Machine-learning estimates for known or invented materials:

According to ML-r2SCAN+rVV10 with HSE06 band edges, tetragonal ZrO2(100)/hexagonal LaSeF(0001) has a valence band offset (ZrO2 relative to LaSeF) of -2.16 eV.
According to an ML model of the study of adsorption in HSE06+D4 (starting from r2SCAN+rVV10's structures), a (110) slab of AlCo2Ge (Fm-3m) has a ΔE_H* (HSE06+D4) of -0.60 eV.
According to ML-HSE06 on a learned potential's paths, B vacancy hopping in BScO3 (Pnma) (ion charge: 3, path: the easiest) has a diffusion barrier of 1.85 eV.
At the ML-hybrid DFT (HSE06) level, a (10-10) slab of ScLuGeTe4 (P63mc) (from the bulk band edges) shows an ionization potential (IP) of 4.97 eV.
According to ML-r2SCAN+U and HSE06, BiCoP2O8 (P-3m1) has a static k value of 21.2.
According to ML-r2SCAN+rVV10, CuZn(110) bonded to Si2N2O(010) (remark: this method failed a lab check) has a work of separation of 1.70 J/m^2.
At the ML-DFT (r2SCAN) level, a (10-10) slab of GaAu2Mg (P63/mmc) shows a work function φ of 4.20 eV.
At the ML-DFT (r2SCAN) level, amorphous Fe83B10Nb7 (remark: a learned potential made the glass) shows a per-atom formation energy of 0.10 eV atom⁻¹.